## Au₃Ta₆VO₁₉ in #99
ML-r2SCAN+rVV10 results
lead of parallel spins over the best other order: -5 meV per magnetic atom

## CrF₄ (chromium tetrafluoride) in #15
ML-r2SCAN+U results
lead of parallel spins over the best other order: -4 meV per magnetic atom

## Y₂RuW₃ in #12
ML-r2SCAN meta-GGA results
lead of parallel spins over the best other order: -1 meV per magnetic atom

## LiNiSbO₄ in #74
ML-r2SCAN+U results
lead of parallel spins over the best other order: -4 meV per magnetic atom

## CoSnN in P4/mmm
ML-r2SCAN meta-GGA results
lead of parallel spins over the best other order: -3 meV per magnetic atom

## LiBa6CaLa6NiNb6O36 in P1
ML-r2SCAN+U+rVV10 results
lead of parallel spins over the best other order: 0 meV per magnetic atom

## LuMg2Cu2Hg in P-1
ML-r2SCAN meta-GGA results
lead of parallel spins over the best other order: 0 meV per magnetic atom

## CoS in P-3m1
ML-r2SCAN meta-GGA results
lead of parallel spins over the best other order: -35 meV per magnetic atom

## Sc₅CoAgSnGeS₉ in #160
ML-r2SCAN+rVV10 results
lead of parallel spins over the best other order: -11 meV per magnetic atom

## AgVWO₆ in #163
ML-r2SCAN meta-GGA results
lead of parallel spins over the best other order: -5 meV per magnetic atom

## MnIn2Co2NiSe8 in P6/mmm
ML-r2SCAN+rVV10 results
lead of parallel spins over the best other order: -28 meV per magnetic atom

## CoMg3Zn4Sn8Sb16 in I-4
ML-r2SCAN+rVV10 results
lead of parallel spins over the best other order: -6 meV per magnetic atom